Estimated by a model fitted to DFT

3C-SiC, Ru_Si substitution next to tin in place of one carbon atom by estimated HSE06 => binding energy in the neutral charge state 0.78 eV
monoclinic ZrO2 [P21/c], Fe_Zr-V_Zr complex by surrogate HSE06 => fixed-charge binding energy (q = -5) -0.47 eV
polar orthorhombic HfO2, O_i interstitial beside a K interstitial by surrogate HSE06 => reaction energy gain for K_i(+1) + O_i(+1) → K_i–O_i(+2) 0.04 eV
bixbyite In2O3, substitutional P on the O sublattice paired with an extra, interstitial O atom by estimated HSE06 => binding energy (positive if they attract) (P_O(+5) + O_i(0) → P_O–O_i(+5)) 2.02 eV